According to ML-HSE06 + SOC, the In<sub>0.8125</sub>Al<sub>0.1875</sub>As<sub>0.5</sub>P<sub>0.5</sub>/CdMgS (Cd fraction 0.5) heterojunction grown on InP(110) (remark: this method failed a lab check) has an electron barrier from the first layer into the second of 0.13 eV. At the ML-HSE06 + SOC level, In0.4375Ga0.5625As0.625P0.375/Al0.5Ga0.5As on In0.125Ga0.875As(001) (remark: this method failed a lab check) shows an electron barrier from the first layer into the second of 0.53 eV.